Estimated by a model fitted to DFT

formula & method & remark & work of separation [J/m²] \\
\hline
cubic Ni(100) on an orthorhombic Cd2GeAs4(001) substrate & ML-estimated r2SCAN+rVV10 & this method failed a lab check: work of separation & 2.2 \\
cubic Mo(100) on a cubic TbN(100) substrate & ML-estimated r2SCAN+rVV10 & this method failed a lab check: work of separation & 2.8 \\
Pm-3m MgPd(100) on I4/mcm Mo5Si3(100) & ML-estimated r2SCAN+rVV10 & - & 3.8 \\
cubic AcH2(111) on a monoclinic Nb6C5(11-1) substrate & ML-estimated r2SCAN+rVV10 & - & 2.1 \\
cubic TbHg(110) on a rhombohedral GeTe(11-20) substrate & ML-estimated r2SCAN+rVV10 & this method failed a lab check: work of separation & 1.6 \\
tetragonal FeF2(110) on an orthorhombic Cu2HgSiS4(110) substrate & ML-estimated r2SCAN+rVV10 & - & 0.5 \\
Pmn21 Cu2HgSiSe4(010) on Pnma YCuS2(001) & ML-estimated r2SCAN+rVV10 & - & 0.5 \\
cubic CuAu3(100) on an orthorhombic NiSi(001) substrate & ML-estimated r2SCAN+rVV10 & - & 2.9 \\
P-31m Li2ZrF6(10-10) on Pmn21 Ag3PS4(100) & ML-estimated r2SCAN+rVV10 & - & 0.3 \\
interface between NiAl(110) and wurtzite-structured ZnO(10−10) & ML-estimated r2SCAN+rVV10 & this method failed a lab check: a work of adhesion's change between two substrates & 1.7 \\
Pm-3m Cu3Au(100) on P3112 V6C5(0001) & ML-estimated r2SCAN+rVV10 & - & 4.3 \\
monoclinic TaSb2(001) on a trigonal AgScSe2(10-12) substrate & ML-estimated r2SCAN+rVV10 & this method failed a lab check: work of separation & 1.5 \\
W(100) (Im-3m) on a cubic HfO2(111) substrate & ML-estimated r2SCAN+rVV10 & this method failed a lab check: work of separation & 2.5 \\
cubic Co2MnSi(110) on a hexagonal LiO(11-20) substrate & ML-estimated r2SCAN+rVV10 & this method failed a lab check: work of separation & 2.7 \\
cubic ScSe(100) on a tetragonal Gd2BiO2(001) substrate & ML-estimated r2SCAN+rVV10 & - & 1.7 \\
cubic Ir2P(110) on a cubic NdSe(100) substrate & ML-estimated r2SCAN+rVV10 & - & 2.4 \\
rhombohedral Bi3Se4(0001) on an orthorhombic Bi2O2S(110) substrate & ML-estimated r2SCAN+rVV10 & this method failed a lab check: work of separation & 0.2 \\
P6/mmm TaB2(10-11) on Fm-3m Pd(110) & ML-estimated r2SCAN+rVV10 & - & 3.4 \\
hexagonal LaCu2(0001) on a TiSi2(021) (Cmcm) substrate & ML-estimated r2SCAN+rVV10 & - & 3 \\
tetragonal Cr5B3(101) on a cubic Cs2TeBr6(100) substrate & ML-estimated r2SCAN+rVV10 & this method failed a lab check: work of separation & 0.6 \\
cubic TiW(100) [bcc (100)] on a hexagonal FeSn(0001) substrate & ML-estimated r2SCAN+rVV10 & - & 3.9 \\
tetragonal NbIr(110) on a rhombohedral Pt2Te3(0001) substrate & ML-estimated r2SCAN+rVV10 & - & 2.1 \\
I4/mmm NbGa3(101) on P-3m1 Sb2Te(0001) & ML-estimated r2SCAN+rVV10 & - & 1.1 \\
cubic Sr3SnO(100) on a cubic YSe(100) substrate & ML-estimated r2SCAN+rVV10 & - & 0.9 \\
cubic ThTe(110) on a cubic PbSe(110) substrate & ML-estimated r2SCAN+rVV10 & this method failed a lab check: work of separation & 1.2 \\
cubic Ir3Ge7(100) on a cubic TbAs(100) substrate & ML-estimated r2SCAN+rVV10 & - & 1.3 \\
trigonal Zr5Te6(10-11) on a monoclinic SrBi2O4(100) substrate & ML-estimated r2SCAN+rVV10 & this method failed a lab check: work of separation & 0.4 \\
tetragonal Cu2CdGeSe4(001) on an orthorhombic CaNb2O4(100) substrate & ML-estimated r2SCAN+rVV10 & - & 1 \\
R-3m Bi(0001) on P63/mcm Hf5Al3N(0001) & ML-estimated r2SCAN+rVV10 & - & 1.8 \\
cubic Gd2Ti2O7(110) on a cubic Rb2PbCl6(110) substrate & ML-estimated r2SCAN+rVV10 & - & 0.9 \\
cubic TbZn(100) on a cubic Ni3Si(110) substrate & ML-estimated r2SCAN+rVV10 & - & 4.2 \\
Pm-3m SrHg(111) on I-42d CuAlSe2(103) & ML-estimated r2SCAN+rVV10 & this method failed a lab check: work of separation & 1.6 \\